Estimates from a network trained on simulations for possibly hypothetical materials:

According to ML-r2SCAN with HSE06 band edges, ZnO(0001) contacted by Ta₂Se (remark: this method failed a lab check) has an electron barrier of -0.7 eV.